MgN₂Zr in Pna2₁, nitrogen monovacancy (VN) | ML-r2SCAN with HSE06 band edges (remark: further charges may be stable) | (0/−1) defect level above the top of the valence band: 3.4 eV
AlIn₇P₈ in F4̄3m, oxygen atom occupying a phosphorus lattice site (OP) | ML-HSE06 (remark: further charges may be stable) | (0/−1) defect level above the top of the valence band: 1.5 eV
CdHgTe₂ in P3m1, fluorine atom occupying a mercury lattice site (FHg) | ML-r2SCAN+rVV10 with HSE06 band edges (remark: further charges may be stable) | (0/−1) defect level above the top of the valence band: 0.1 eV
MgSe2O5 in Pbcn, F on O's site | ML-HSE06 (remark: further charges may be stable) | (0/−1) defect level above the top of the valence band: 2.7 eV
BiBrO₂Sr in Cmcm, phosphorus atom occupying an oxygen lattice site (PO) | ML-r2SCAN with HSE06 band edges (remark: further charges may be stable) | (0/−1) defect level above the top of the valence band: 2.4 eV
AsLi₇N₄ in P4̄3m, germanium atom occupying an arsenic lattice site (GeAs) | ML-HSE06 (remark: further charges may be stable) | (0/−1) defect level above the top of the valence band: 0.7 eV
Cs₃O₂₂Si₃Ti₉ in I4̄3m, titanium monovacancy (VTi) | ML-HSE06 (remark: further charges may be stable) | (0/−1) defect level above the top of the valence band: 0.8 eV
C₄H₆N₇BaO₂ in P2₁/c, hydrogen monovacancy (VH) | ML-HSE06 (remark: further charges may be stable) | (0/−1) defect level above the top of the valence band: 4.0 eV